Surrogate-model predictions.

| Crystal | Space group | Method | Maximum plasma frequency [eV] |
|---|---|---|---|
| YPdO3 | P-4m2 | ML-DFT-r2SCAN | 3.17 |
| Zn<sub>3</sub>Sn<sub>10</sub>Pd<sub>2</sub>Pt<sub>2</sub> | C2/m, No. 12 | ML-DFT-r2SCAN | 4.85 |
| Er<sub>5</sub>Si<sub>3</sub>C | P6<sub>3</sub>/mcm, No. 193 | ML-DFT-r2SCAN | 3.13 |
| Y<sub>3</sub>Pd<sub>2</sub>Zn<sub>9</sub> | Immm, No. 71 | ML-DFT-r2SCAN | 4.46 |
| AlPd<sub>3</sub>Cu<sub>2</sub> | P4mm, No. 99 | ML-DFT-r2SCAN | 5.89 |
| HfNbCAg | P6<sub>3</sub>mc, No. 186 | ML-DFT-r2SCAN | 3.06 |
| Sm<sub>2</sub>Pd<sub>2</sub>Si<sub>3</sub> | Cmcm, No. 63 | ML-DFT-r2SCAN | 2.99 |
| Ba<sub>4</sub>AuAl<sub>3</sub> | Pmm2, No. 25 | ML-DFT-r2SCAN | 2.94 |